Properties predicted by machine learning (not calculations).

With ML-r2SCAN, we obtain for rhombohedral PdTiF₆ (022̄1) (R3̄) (from the bulk band edges) an ionization energy of 8.44 eV.
Calculations on rhombohedral NiPbF₆ (0001) (R3̄) (from the bulk band edges) with ML-r²SCAN+U yield an ionization energy of 10.20 eV.